Rough figures, taken from calculations and perturbed at random

Q: What does approximate HSE06 give for the 1NN complex of one Y atom in place of a host Hf atom with one Sr atom in place of a host Hf atom in polar orthorhombic HfO2?
A: The -1/-3 thermodynamic level (from VBM) is 1.47 eV.